Bi2Sb2Te3 (space group R-3m) | ML-r2SCAN+rVV10 | plasma frequency 0.87 eV
crystalline Zr3WC4 on amorphous SiO2 | ML-r2SCAN (remark: a learned potential made the glass) | unrelaxed work of separation 1.04 J/m²
orthorhombic RaTa8O14 (space group Pbam), tantalum antisite on the radium site | ML-HSE06 (remark: further charges may be stable) | transition level above valence band (0/-1) 1.43 eV
cubic Ag3NbS4 (space group P-43m), hydrogen at an interstitial site | ML-r2SCAN+rVV10 with HSE06 band edges (remark: further charges may be stable) | transition level above valence band (+1/0) 1.22 eV
Pt2InAs (space group P-6m2) | ML-r2SCAN | shear modulus 38.1 GPa
Sr0.5Ca0.5TiO3/Ba0.5Sr0.5HfO3 heterostructure, pseudomorphic on SrHfO3(001) | an ML model of a dielectric-dependent hybrid + spin-orbit coupling (remark: this method failed a lab check) | electron barrier from the first layer into the second 1.94 eV
Cu3Au (111) bonded to layered boron nitride-structured BN (0001) | ML-r2SCAN+rVV10 (remark: this method failed a lab check) | work of separation 0.44 J/m²
amorphous Ni42Ta32Zr26 | ML-r2SCAN (remark: a learned potential made the glass) | density 10.94 g/cm³
VPt/Ge (001) interface | ML-r2SCAN | interface energy 0.76 J/m²
In (101) bonded to B-terminated ScB2 (11−21) | ML-r2SCAN+rVV10 (remark: this method failed a lab check) | work of separation 1.95 J/m²
triclinic MnFe2GaO6 (space group P-1), (112) surface plane | ML-r2SCAN+U | surface energy 1.18 J/m2
TaB2/Ga2AsSb (110) interface | ML-r2SCAN | interface energy 1.26 J/m²
trigonal Ti2ZnRu3Pt6 (space group P3121) | ML-r2SCAN | plasma frequency 2.89 eV
monoclinic CdSnAsP (space group Cc), (001) surface plane | ML-r2SCAN | surface energy 0.66 J/m2
cubic Ba4PbHf3O12 (space group Im-3m) | ML-r2SCAN | electron effective mass 0.55 m_e
orthorhombic Ag4Bi2As2SeS7 (space group Imma) | ML-r2SCAN | mean lattice thermal conductivity with one isotope of each element at 300 K by the Boltzmann equation in r2SCAN 0.60 W/(m K)
tetragonal SrCuIn2Sn (space group I4mm) | ML-r2SCAN | formation energy -0.40 eV/atom
monoclinic Rb6Al6SbAs7 (space group C2/c), (20-1) surface plane | ML-r2SCAN+rVV10 | surface energy 0.43 J/m2
Zn0.3125Cd0.6875Se/Cd0.375Mg0.625S0.125Se0.875 on Zn0.375Cd0.625Se(001) | ML-HSE06 + spin-orbit coupling (remark: this method failed a lab check) | hole barrier from the first layer into the second 0.52 eV
monoclinic In3Mg2USe6 (space group C2/m) | ML-r2SCAN | estimated band gap 0.47 eV
monoclinic KPaSbAs (space group Cc) | ML-r2SCAN+rVV10 | hole mass 2.36 m_e
InSi2As (space group I-42d), (111) surface | ML-r2SCAN+rVV10 | surface energy 1.02 J/m2
a-Al0.66Bi0.31B0.03O0.77N0.49 | ML-r2SCAN+rVV10 (remark: a learned potential made the glass) | density 5.26 g/cm³
MnRh5Al4 (space group P4/mmm), (103) surface | ML-r2SCAN | surface energy 2.30 J/m2
tetragonal MgV3Se4 (space group P4/m), (201) surface plane | ML-r2SCAN | surface energy 0.63 J/m2
fcc Pd (100) contact on anti-Ruddlesden-Popper Ca4P2O (001) | ML-r2SCAN+rVV10 with HSE06 band edges (remark: this method failed a lab check) | electron barrier 0.55 eV
trigonal B2PS (space group P-3m1), (01-12) surface plane, from the bulk band edges | ML-HSE06 | ionization potential 5.60 eV
tetragonal ZnLuFeS4 (space group I-4), at 300 K | ML-r2SCAN+rVV10 | isotopically pure lattice thermal conductivity 3.3 W/(m K)
MgNiGe2O6 (space group C2/c), (11-2) surface | ML-r2SCAN | ionization potential 6.60 eV
Ag2CdGeSe2S2 (space group C2), Ag migration by the interstitial mechanism, charge: 1, path: the easiest | ML-HSE06 on a learned potential's paths | migration barrier 0.18 eV
FeOI in bilayer form | ML-r2SCAN+rVV10 (remark: this method failed a lab check) | work of separation 0.258 J/m²
Sr2ZnThS5 (space group Pc), at 300 K | ML-r2SCAN | isotopically pure lattice thermal conductivity 1.15 W/(m K)